Estimated by a model fitted to DFT

ML-estimated r2SCAN+rVV10 gives 1T'-MoTe2 (001)/hexagonal manganese telluride (10-10) (remark: this method failed a lab check: work of separation) a work of separation of 0.26 J m⁻².

ML-estimated r2SCAN+rVV10 gives tetragonal molybdenum dioxide (100)/orthorhombic Sr2Sn (100) (remark: this method failed a lab check: work of separation) a work of separation of 1.59 J m⁻².